Estimated by a model fitted to DFT

thorium(100) [Fm-3m]/ruthenium(0001) [P6_3/mmc] by ML-r2SCAN+rVV10 => work per unit area to separate the interface into two free surfaces 4 J m-2
Nb2Se(001) [C2/m]/titanium trisulfide (101) [P2_1/m] by ML-r2SCAN+rVV10 (remark: this method failed a lab check: work of separation) => work per unit area to separate the interface into two free surfaces 0.7 J m-2
dinickel silicide (101) [Pnma]/yttrium monosilicide (111) [Cmcm] by ML-r2SCAN+rVV10 => work per unit area to separate the interface into two free surfaces 2.9 J m-2
palladium(111) coating on gallium oxide (11−20) (corundum type) by ML-r2SCAN+rVV10 (remark: this method failed a lab check: a work of adhesion's change between two substrates) => reversible work per unit area to separate the interface into two free surfaces 1.5 J m-2